Machine-learning estimates, not calculations

β-gallium oxide, pair made of Sc on the Ga site and La on the Ga site by surrogate HSE06 → binding energy (positive if they attract) (between neutral defects) 0.08 eV
wurtzite gallium nitride (space group P6_3mc, #186), pair made of interstitial N and Sc on the Ga site by estimated HSE06 (remark: shallow levels aren't counted) → transition level above valence band (+2/+1) 0.4 eV
bulk 2H-tungsten disulfide (space group P6_3/mmc, #194), interstitial As diffusion, q=+3 by ML-r²SCAN → migration barrier 1.43 eV
quartz (silica) (space group P3_221, #154), pair made of K in an interstitial position and Te on the O site by ML-predicted HSE06 (remark: shallow levels aren't counted) → transition level below conduction band (+2/+1) 6.81 eV
IGZO (space group P2/m, #10), pair made of N on the O site and Mg on the Ga site, ordered alloy by ML-estimated HSE06 → binding energy (positive if they attract) (Mg_Ga(-1) + N_O(+4) → Mg_Ga–N_O(+3)) 1.88 eV
rhombohedral lanthanum aluminate (space group R-3c, #167), pair made of Ta on the La site and Mg on the La site by ML-estimated HSE06 (remark: shallow levels aren't counted) → transition level above valence band (-2/-3) 5.3 eV
rhombohedral lithium tantalate (space group R3c, #161), interstitial Ru diffusion, q=0 by estimated HSE06 → migration barrier 1.51 eV
w-aluminum nitride, pair made of P on the Al site and Mn on the Al site by surrogate HSE06 (remark: shallow levels aren't counted) → transition level above valence band (+1/-1) 4.34 eV
cubic BAs (space group F-43m), vacancy of As next to interstitial vanadium (V, which isn't a vacancy) by ML-predicted HSE06 (remark: shallow levels aren't counted) → transition level above valence band (+1/0) 0.36 eV
HfO2 (space group P21/c), Ba migration by the interstitial mechanism, monoclinic, charge +2 by ML-predicted HSE06 → migration barrier 2.16 eV
β-silicon nitride (space group P6_3/m, #176), pair made of Li in an interstitial position and Ti on the Si site by ML-estimated HSE06 → binding energy (positive if they attract) (Ti_Si(-1) + Li_i(-1) → Ti_Si–Li_i(-2)) 0.5 eV
4H-silicon carbide, pair made of Sc on the Si site and Ag on the C site by estimated HSE06 → binding energy (positive if they attract) (Ag_C(+1) + Sc_Si(-1) → Ag_C–Sc_Si(0)) 1.42 eV
Si2N2O (space group Cmc21), In on Si's site next to Sn on Si's site by ML-estimated HSE06 (remark: shallow levels aren't counted) → transition level below conduction band (0/-1) 5.53 eV
diamond-cubic silicon (space group Fd-3m, #227), V_Si-mediated Zn_Si diffusion, q=-1 by ML-r²SCAN → migration barrier 1.27 eV
cubic Y2O3 (space group Ia-3), Al on Y's site next to interstitial vanadium (V, which isn't a vacancy) by ML-estimated HSE06 → binding energy (positive if they attract) (between neutral defects) 0.95 eV
3C-gallium phosphide, pair made of Al on the Ga site and Al on the Ga site by ML-HSE06 → binding energy (positive if they attract) (between neutral defects) -0.01 eV
zinc-blende cadmium telluride (space group F-43m, #216), interstitial Hf diffusion, q=+2 by ML-r²SCAN → migration barrier 1.2 eV
hexagonal La2O3 (space group P-3m1), interstitial La next to interstitial O by ML-predicted HSE06 (remark: shallow levels aren't counted) → transition level above valence band (+3/+1) 1.67 eV
zinc-blende indium phosphide (space group F-43m, #216), pair made of Sn on the In site and Al on the In site by surrogate HSE06 → binding energy (positive if they attract) (Fermi level at the valence band's top) -0.02 eV
SnO2 (space group P42/mnm), Mn migration by the interstitial mechanism, rutile, charge +4 by ML-r²SCAN → migration barrier 1.19 eV
bixbyite indium oxide (space group Ia-3, #206), pair made of interstitial O and Ta on the In site by ML-estimated HSE06 → binding energy (positive if they attract) (Ta_In(+2) + O_i(0) → Ta_In–O_i(+2)) 0.62 eV
zinc-blende gallium arsenide, pair made of Ti on the Ga site and O on the As site by estimated HSE06 → binding energy (positive if they attract) (Fermi level at the conduction band's bottom) 0.75 eV
garnet YAG (space group Ia-3d, #230), interstitial Cr diffusion, q=0 by ML-estimated r²SCAN → migration barrier 0.76 eV
wurtzite beryllium oxide (space group P6_3mc, #186), pair made of Zr on the Be site and B on the Be site by surrogate HSE06 (remark: shallow levels aren't counted) → transition level above valence band (+2/+1) 5.21 eV